Surrogate-model predictions

Calculations on Fd-3m LaNi2(110) on P4/mmm TiAlN2(001) [rock salt (100)] with ML-estimated r2SCAN+rVV10 yield an interfacial work of separation of 2.37 J/m².

With ML-estimated r2SCAN+rVV10, we obtain for P63/mmc Na3P(0001) on R-3m RbSmSe2(10-14) an interfacial work of separation of 0.49 J/m².

Calculations on Pm-3m YbHg(110) on P4/nmm Ba2OTe(001) with ML-estimated r2SCAN+rVV10 (remark: this method failed a lab check: work of separation) yield an interfacial work of separation of 0.71 J/m².

Calculations on tetragonal Ti5Si4(001)/trigonal HfTe2(0001) with ML-estimated r2SCAN+rVV10 yield an interfacial work of separation of 1.22 J/m².

With ML-estimated r2SCAN+rVV10, we obtain for monoclinic MoO2(010)/α-Al(110) an interfacial work of separation of 2.01 J/m².

With ML-estimated r2SCAN+rVV10, we obtain for orthorhombic Ru5Si3(100)/B2 TiTc(110) an interfacial work of separation of 4.97 J/m².

With ML-estimated r2SCAN+rVV10, we obtain for TiN(001) in contact with TiC(110) (remark: this method has passed no lab check, and failed one on pairs that react) an interfacial work of separation of 3.14 J/m².

With ML-estimated r2SCAN+rVV10, we obtain for monoclinic Pt3Si(11-1)/fcc Pb(111) an interfacial work of separation of 2.17 J/m².

Calculations on hexagonal YGa2(0001)/tetragonal BaO2(110) with ML-estimated r2SCAN+rVV10 (remark: this method failed a lab check: work of separation) yield an interfacial work of separation of 4.64 J/m².

With ML-estimated r2SCAN+rVV10, we obtain for monoclinic CuAl(001)/bcc K(100) an interfacial work of separation of 1.28 J/m².

With ML-estimated r2SCAN+rVV10, we obtain for cubic LuMg(100)/cubic TiN(100) an interfacial work of separation of 2.05 J/m².

With ML-estimated r2SCAN+rVV10, we obtain for cubic TmAu(110)/tetragonal CuBSe2(101) (remark: this method failed a lab check: work of separation) an interfacial work of separation of 1.88 J/m².

Calculations on tetragonal MnPd(110)/orthorhombic BaZnF4(110) with ML-estimated r2SCAN+rVV10 (remark: this method failed a lab check: work of separation) yield an interfacial work of separation of 0.95 J/m².

Calculations on tetragonal Mo3B2(201)/rhombohedral Sr2NI(10-14) with ML-estimated r2SCAN+rVV10 (remark: this method failed a lab check: work of separation) yield an interfacial work of separation of 1.21 J/m².

Calculations on Pm-3m ScPd3(110) on Im-3m Li(100) with ML-estimated r2SCAN+rVV10 yield an interfacial work of separation of 2.78 J/m².

Calculations on TiO2(112) [I4_1/amd]/cubic Cu3VS4(100) with ML-estimated r2SCAN+rVV10 yield an interfacial work of separation of 0.55 J/m².

Calculations on cubic Laves phase PrPt2(100)/orthorhombic Ni2Ge(001) with ML-estimated r2SCAN+rVV10 yield an interfacial work of separation of 3.39 J/m².

With ML-estimated r2SCAN+rVV10, we obtain for fcc Au(111)/trigonal AgScSe2(10-12) (remark: this method failed a lab check: work of separation) an interfacial work of separation of 1.06 J/m².

With ML-estimated r2SCAN+rVV10, we obtain for rhombohedral TlBiS2(0001)/cubic Rb2O(111) an interfacial work of separation of 0.63 J/m².

Calculations on Ba(110) in contact with rutile-type TiO2(100) with ML-estimated r2SCAN+rVV10 (remark: this method failed a lab check: a work of adhesion's change between two substrates) yield an interfacial work of separation of 1.74 J/m².

With ML-estimated r2SCAN+rVV10, we obtain for Fm-3m ZrN(100) on Im-3m Fe(110) an interfacial work of separation of 2.61 J/m².

Calculations on cubic Pd3Sn(100)/rhombohedral LaCuO3(01-12) with ML-estimated r2SCAN+rVV10 yield an interfacial work of separation of 2.77 J/m².

With ML-estimated r2SCAN+rVV10, we obtain for P63/mmc Tl(10-11) on Fm-3m SrS(100) (remark: this method failed a lab check: work of separation) an interfacial work of separation of 0.49 J/m².

Calculations on cubic Mo3Ge(111)/trigonal Pd3P2S8(0001) with ML-estimated r2SCAN+rVV10 (remark: this method failed a lab check: work of separation) yield an interfacial work of separation of 2.49 J/m².

With ML-estimated r2SCAN+rVV10, we obtain for hexagonal SrAg5(10-10)/cubic RuAl(110) an interfacial work of separation of 2.23 J/m².

With ML-estimated r2SCAN+rVV10, we obtain for cubic AgBr(110)/β-BeO2H2(001) an interfacial work of separation of 0.27 J/m².

With ML-estimated r2SCAN+rVV10, we obtain for monoclinic As2Te3(001)/hexagonal SrIn2P2(0001) an interfacial work of separation of 0.99 J/m².

With ML-estimated r2SCAN+rVV10, we obtain for rhombohedral SrCN2(01-12)/cubic Pr2O3(110) an interfacial work of separation of 1.23 J/m².

Calculations on Pm-3m Ti3AlC(100) on P6/mmm ZrB2(10-11) with ML-estimated r2SCAN+rVV10 yield an interfacial work of separation of 3.95 J/m².

With ML-estimated r2SCAN+rVV10, we obtain for Fm-3m PbTe(100) on Pbca ZnAs(100) an interfacial work of separation of 0.44 J/m².

With ML-estimated r2SCAN+rVV10, we obtain for Bi(0001) in contact with ZrSi(111) (remark: this method has passed no lab check, and failed one on pairs that react) an interfacial work of separation of 0.91 J/m².

With ML-estimated r2SCAN+rVV10, we obtain for bcc Nb(111)/cubic MgAg(100) an interfacial work of separation of 2.92 J/m².